Rough figures, taken from calculations and perturbed at random.

The predicted metastable transition level below conduction band (-1/-2) for the $\mathrm{Sc_{Hf}}$–$\mathrm{Y_{Hf}}$ pair in monoclinic hafnium oxide, using approximate HSE06 hybrid DFT, is about 5.08 eV.
Our approximate HSE06 (Ansatz, unrelaxed, spin orbit: False) estimate of the segregation energy from the bulk for Sb_Si at the a-Ti$_{0.50}$(Si,Ge)0.50/Si$_{0.5}$Ge$_{0.5}$ interface (layer 1, site 5, neighbors: 4 Ti + 2 Si, wide sample 4) is about -0.95 eV.
For the migration barrier (in all three dimensions) of $\mathrm{Cl_{i}}$ diffusion in tetragonal strontium titanate (singly negative), approximate HSE06 hybrid DFT yields 1.33 eV.
Approximate r2SCAN meta-GGA | vacancy-assisted diffusion of substitutional As on N sites in rock salt zirconium nitride | migration barrier (in all three dimensions) | 3.75 eV
For the 2D heterostructure WSe$_2$/antimonene (remark: this method failed a lab check: barrier for holes), we find the approximate r2SCAN+rVV10 with HSE06 band edges hole barrier from the lower sheet into the upper to be about 0.31 eV.
Approximate r2SCAN+rVV10 with HSE06 band edges conduction offset (film less substrate) for ZnSb$_2$O$_6$(100) on Y$_2$Ge$_2$O$_7$(001): about -2.12 eV.
In approximate r2SCAN meta-GGA, the segregation energy at the deepest site associated with Co in Ta at 750 K is about -1.0 eV.
Note that the approximate r2SCAN meta-GGA partition energy (inside Ge less inside Si) for lead occupying Ge or Si lattice sites at the interface of germanium on (001)-oriented silicon (1.69×10¹⁴ per cm²) is 0.06 eV.
Note that the approximate HSE06 + SOC segregation energy from the bulk for a substitutional gallium impurity at the amorphous-Ti$_{0.50}$Si$_{0.50}$-on-Si contact (sample 15, atomic plane 1, Si site 3, first shell of 2 Ti and 3 Si) is about -1.59 eV.
When vacancy-assisted diffusion of substitutional Si on Ti sites in anatase titanium dioxide (net charge -4) is treated with approximate HSE06 hybrid DFT, the migration barrier (along [1 0 0]) is 2.1 eV.
